Formula	Symmetry	System	Functional	Median group velocity of heat-carrying phonons [km/s]
BaMgSO	Pna21	at 300 K	ML-r²SCAN	2.4
SrNbFe$_{2}$O$_{7}$	No. 11	at 300 K	ML-r²SCAN+U	3.2
ZrSc$_{2}$SnO$_{7}$	No. 2	at 300 K	ML-r²SCAN	3.7
La$_{2}$ZrNbC$_{3}$N$_{9}$	No. 14	at 300 K	ML-r²SCAN	2.6